Values estimated by a neural network for known or invented materials (not first-principles results):

With ML-r2SCAN+rVV10 with HSE06 band edges, we obtain for Ni(111)/YTaO4(−111) (M′-fergusonite type) a φ_Bn of 1.94 eV.